ML-r2SCAN predicts that Cs4Sr3As3Pd6Pt3 (Imm2) (remark: without LO-TO splitting) has a top zone-centre optical mode of 262 cm⁻¹.